# Predictions of a model fitted to DFT for possibly hypothetical materials

Within an ML model of an optimally tuned hybrid with spin-orbit coupling, Li2SrCr2Se5 (P-1) is found to have an estimated E_g of 1.6 eV. triclinic Zr₂AlZn₃ (P1, triclinic) was studied in ML-PBEsol, where its electrical resistivity at 300 K equals 49 μΩ-cm. Fe₃Zn on an amorphous HfO₂ substrate was studied in ML-r²SCAN (remark: a learned potential made the glass), where its W_sep (unrelaxed) equals 1.4 J m-2. The point defect Ga_Y in orthorhombic YGaS₃ (Pnma, orthorhombic) was studied in ML-HSE06 (remark: further charges may be stable), where its (0/1−) thermodynamic transition level above the valence band edge equals 2.3 eV. Mo(110) on KCl(001) (rock salt structure) was studied in ML-r²SCAN+rVV10 (remark: this method failed a lab check), where its work of separation W_sep equals 0.4 J m-2. Within ML-HSE06, amorphous Sb40Al32La28 oxide (remark: a learned potential made the glass) is found to have an estimated bandgap energy with band tails included of 4.4 eV. monoclinic La₄BiAsSb₂ (P2/m, monoclinic) was studied in ML-r²SCAN+rVV10, where its shear modulus μ equals 34 GPa. trigonal Tb₉Y₂Sc₄Fe₉ (P-3m1, trigonal) was studied in ML-r²SCAN, where its bulk elastic modulus equals 54 GPa. SrGeO3/PbSn0.25Ti0.75O3 on PbHf0.75Sn0.25O3(001) was studied in an ML model of a dielectric-dependent hybrid + spin-orbit coupling (remark: this method failed a lab check), where its band offset CBM(PbSn₀.₂₅Ti₀.₇₅O₃) − CBM(SrGeO₃) equals 1.2 eV. Within ML-r²SCAN, quasi-harmonic to first order, triclinic Hf₂Ag₁₂AsPd₂₁Pt₄ (P1, triclinic) is found to have an average linear CTE at 300 K (r2SCAN) of 13 ×10⁻⁶ K⁻¹. The (20-1) surface of GeSi2Sb3 (C2/m) (from the bulk band edges) was studied in ML-HSE06, where its ionization energy equals 4.7 eV. Within ML-r²SCAN, melt-quenched amorphous Ta₅₆Fe₂₃Y₂₁ (remark: a learned potential made the glass) is found to have a density of 11.5 g/cm³. Ce(001) bonded to TiO2-terminated SrTiO₃(001) was studied in ML-r²SCAN+rVV10 with HSE06 band edges, where its Φ_Bn equals -0.1 eV. trigonal SrCa₂Y₆O₁₂ (P-3, trigonal) was studied in ML-r²SCAN, where its ε_elec from r2SCAN equals 3.8. LaAsTe(001) [Pnma] grown on BaCu₂O₂(001) [I4₁/amd] was studied in ML-r²SCAN+rVV10 with HSE06 band edges, where its band offset VBM(LaAsTe) − VBM(BaCu₂O₂) equals 1.7 eV. Within ML-r²SCAN, Co3CrS4 (P-43m) is found to have an estimated E_g of 0.1 eV. Within ML-HSE06 + spin-orbit coupling, In0.875Ga0.125As0.625P0.375/ZnSe0.4375Te0.5625 on Cd0.625Mg0.375S(110) (remark: this method failed a lab check) is found to have a band offset VBM(In₀.₈₇₅Ga₀.₁₂₅As₀.₆₂₅P₀.₃₇₅) − VBM(ZnSe₀.₄₃₇₅Te₀.₅₆₂₅) of 0.3 eV. Within ML-r²SCAN+rVV10, glassy (HfO₂)₀.₅₂(TiO₂)₀.₃₇(MgO)₀.₁₁ (remark: a learned potential made the glass) is found to have a density of 7.0 g/cm³. The point defect N_Ge in orthorhombic Ag₂GeS₃ (Cmc2₁, orthorhombic) was studied in an ML model of the study of a defect (r²SCAN, against HSE06's band edges) (remark: further charges may be stable), where its defect formation energy E_f (E_F at midgap, most favorable chemical potentials) equals 2.9 eV. monoclinic AuInSe₂ (Cc, monoclinic) was studied in ML-r²SCAN, where its hole effective mass m_p* equals 0.7 m0. Ba2Eu(LaO3)2Cl (P21/m) was studied in ML-HSE06, where its estimated E_g equals 3.4 eV. Within ML-r²SCAN, the point defect V_O⁰ in cubic SrTiO₃ (Pm-3m, cubic) (O-rich conditions) is found to have a defect formation energy of 5.1 eV. monoclinic Na₂SiS₃ (P2₁/c, monoclinic) was studied in ML-HSE06, where its estimated E_g equals 4.3 eV. Within ML-r²SCAN+rVV10, tetragonal Ca₅NdPoSb₃Te₁₀ (I4/m, tetragonal) is found to have a m_e* of 0.20 m0. Within ML-r²SCAN, orthorhombic Hf₇Sc₈Si₅Ge₁₀ (Cmmm, orthorhombic) is found to have a bulk elastic modulus of 116 GPa. glassy Ag₂₈Ge₁₂Te₆₀ was studied in ML-r²SCAN+rVV10 (remark: a learned potential made the glass), where its Young's modulus equals 32 GPa. The point defect V_O⁰ in orthorhombic Ca₂OCl₂ (Ibam, orthorhombic) (O-rich conditions) was studied in ML-r²SCAN, where its defect formation energy equals 6.4 eV. amorphous In40Si38Al22 oxide was studied in ML-r²SCAN+rVV10 (remark: a learned potential made the glass), where its formation energy equals -2.6 eV atom⁻¹. The point defect Cl_Se in rhombohedral Na₂Te₄Se₃O₃ (R3c, rhombohedral) was studied in ML-r²SCAN with HSE06 band edges (remark: further charges may be stable), where its (0/1−) thermodynamic transition level above the valence band edge equals 1.0 eV. Within ML-r²SCAN, trigonal Rb₄Ag₃₃ (P-3, trigonal) is found to have an estimated E_g of 0.0 eV. trigonal Li₈ZnAg₇(10-13) surface (P31m, trigonal) was studied in an ML model of the study of adsorption in HSE06 (starting from r²SCAN's structures), where its adsorption energy E_ads of OH calculated with the HSE06 hybrid functional equals -1.8 eV. tetragonal WRu₄₀Si₃₉ (I4/m, tetragonal) was studied in ML-r²SCAN, where its estimated E_g equals 0.0 eV.